Surrogate-model predictions for possibly hypothetical materials (not simulated directly).

Compound  Symmetry  System  Theory  Result
Ba2Ag5Sn3  I4mm  (110) surface  an ML model of the study of adsorption in HSE06 (starting from r2SCAN's structures)  E$_{ads}$ of CO (HSE06) -0.48 eV
trigonal CuY$_{4}$S$_{8}$  #156  (0001)-oriented surface  ML-DFT (r2SCAN)  DFT-r2SCAN OOH adsorption energy 4.23 eV
monoclinic Mn$_{3}$Pd$_{2}$Te$_{8}$  #12  (001)-oriented surface  ML-DFT (r2SCAN)  DFT-r2SCAN OOH adsorption energy 4.14 eV
monoclinic Cu$_{2}$Ni$_{3}$Pd$_{2}$Pt$_{8}$Rh$_{3}$  #12  (40$\bar{3}$)-oriented surface  ML-RPBE  RPBE-calculated hydrogen adsorption energy ΔE_H* -0.41 eV
cubic FeIn$_{2}$O$_{4}$  #227  (100)-oriented surface  ML-BEEF-vdW, on RPBE's structures  E$_{ads}$(Cl) from BEEF-vdW -1.16 eV
VRe  Cmmm  (001) surface  an ML model of the study of adsorption in HSE06 (starting from r2SCAN's structures)  HSE06 ΔE$_{ads}$(F) -1.76 eV
tetragonal NaRuSi  #129  (001)-oriented surface  ML-RPBE  CO adsorption energy using the revised PBE functional of Hammer, Hansen and Nørskov -0.36 eV
tetragonal PdPt$_{4}$Zn$_{5}$  #123  (112)-oriented surface  ML-RPBE  RPBE-calculated oxygen adsorption energy ΔE_O* 1.05 eV
orthorhombic ScCd$_{5}$  #65  (010)-oriented surface  ML-DFT (r2SCAN)  H adsorption energy (r2SCAN) 0.17 eV
orthorhombic LaPb$_{2}$Sn  #63  (010)-oriented surface  ML-RPBE  OH adsorption energy using the revised PBE functional of Hammer, Hansen and Nørskov -0.19 eV
cubic RaSrHf$_{2}$O$_{6}$  #225  (111)-oriented surface  an ML model of the study of adsorption in HSE06+D4 (starting from r2SCAN's structures)  adsorption energy ΔE_H calculated with HSE06+D4 0.26 eV
ZrSc2Mg3  P4/mmm  (110) surface  an ML model of the study of adsorption in HSE06+D4 (starting from r2SCAN's structures)  adsorption energy ΔE_H calculated with HSE06+D4 -1.25 eV
NdNi2Ge2  I4/mmm  (112) surface  ML-DFT (r2SCAN)  N adsorption energy (r2SCAN) -0.15 eV
cubic NiGa  #221  (110)-oriented surface  ML-RPBE  CO adsorption energy using the revised PBE functional of Hammer, Hansen and Nørskov -0.91 eV
cubic LaZn  #221  (110)-oriented surface  an ML model of the study of adsorption in HSE06 (starting from r2SCAN's structures)  HSE06 ΔE$_{ads}$(F) -2.54 eV
hexagonal Sm$_{2}$Al$_{3}$C$_{4}$  #194  (0001)-oriented surface  an ML model of the study of adsorption in HSE06+D4 (starting from r2SCAN's structures)  adsorption energy ΔE_H calculated with HSE06+D4 -1.20 eV